Machine-learning estimates, not calculations

Within ML-HSE06, the Al_C-N_Si complex in 4H-SiC is found to have a binding energy (positive if they attract) (Al_C(-1) + N_Si(0) → Al_C–N_Si(-1)) of 2.14 eV.

Within estimated HSE06, the La_Hf-Li_Hf complex in m-HfO2 is found to have an equilibrium binding energy at the host's own trapped hole's level of 0.97 eV.